Machine-learning estimates, not calculations

Calculations on Ge on Si's site next to interstitial H in 4H-SiC with ML-predicted HSE06 (remark: shallow levels aren't counted) yield a thermodynamic +1/-1 level above the valence band of 1.85 eV.